Neither calculated nor measured, every value below is a machine-learned model's estimate of what the named method would find. Some random noise has been added.

We consider an interstitial Cr atom next to an interstitial Cr atom in theta-Al$_2$O$_3$, for which the surrogate HSE06 hybrid DFT E$_{bind}$ (neutral defects, energy cost of separating the pair) is 2.79 eV.
In the surrogate HSE06 hybrid DFT description of a vacancy left by a missing Mo atom in ML MoTe$_2$ after capturing an extra gold atom on the monolayer, the pair stabilization energy (energy saved by combining two neutral defects into a neutral complex) is about 2.7 eV.
Question: For a pair of adjacent defects in ML WS$_2$ comprising the P_S substitutional defect and selenium at a site normally held by S, what is the neutral binding energy (referenced to the two isolated neutral defects, positive if pairing is favoured) in surrogate HSE06 hybrid DFT? Answer: 1.1 eV.
Turning to interstitial Ni next to interstitial Zn in 2H-MoS2 (P63/mmc), the surrogate HSE06 hybrid DFT pair binding energy for neutral pair from neutral constituents (positive means attraction) amounts to 0.5 eV.
Within surrogate HSE06 hybrid DFT, the binding energy (positive if they attract) (between neutral defects) for Hf on Ge's site next to interstitial C in rutile GeO2 (P42/mnm) comes to about 0.0 eV.
The surrogate HSE06 hybrid DFT number for the pair binding energy (energy released on pairing) for neutral defects of a vacancy–Cl defect pair (V<sub>S</sub>–Cl<sub>S</sub>) in molybdenite (molybdenum(IV) sulfide) (P6<sub>3</sub>/mmc, No. 194) is 0.7 eV.
What does surrogate HSE06 hybrid DFT give for the binding energy (positive if they attract) (between neutral defects) of the O–vacancy complex (O(S)–V(Zn)) in cubic ZnS? 0.5 eV.
For a Co-on-Ce substitution adjacent to interstitial Fe in ceria (cerium(IV) oxide), the pair binding energy (neutral defects, positive = bound) expected from surrogate HSE06 hybrid DFT is about 4.0 eV.
